Q: What does ML-RPBE give for a (11-1)-oriented La2UTc2 surface (space group C2/c, No. 15)?
A: The ΔE_H (RPBE) is -0.71 eV.

Q: What does ML-r2SCAN+U give for AcBiCr2O6 (space group R3, No. 146)?
A: The predicted Eg is 2.66 eV.

Task: estimate the ML-r²SCAN result for a (013)-oriented La5GeBa4 surface (space group Immm, No. 71).
Answer: DFT-r2SCAN adsorption energy of atomic nitrogen -2.56 eV

Q: What does an ML model of the study of adsorption in HSE06 (starting from r2SCAN's structures) give for a (0001)-oriented NaSb2MnC2S2 surface (space group R-3m, No. 166)?
A: The hybrid-DFT (HSE06) adsorption energy for *H is 0.28 eV.

Task: estimate the ML-r2SCAN+rVV10 with HSE06 band edges result for Si on P's site in InP (space group P63mc) (in the growth that favours it most) (remark: further charges may be stable).
Answer: formation energy ΔEf with the Fermi level at the center of the bandgap 0.93 eV

Q: What does ML-r2SCAN+rVV10 give for a-Ge41Si24Te35 (remark: a learned potential made the glass)?
A: The energy of formation is 0.11 eV atom⁻¹.

Task: estimate the ML-r²SCAN result for the Pd2Ga/AlN (10-10) interface.
Answer: γ_int 2.26 J/m²

Q: What does ML-r2SCAN with HSE06 band edges give for lithium substituting for magnesium in Mg3WN4 (space group Pmn21, No. 31) (remark: further charges may be stable)?
A: The trap level Et − Ev (0/−1) is 0.77 eV.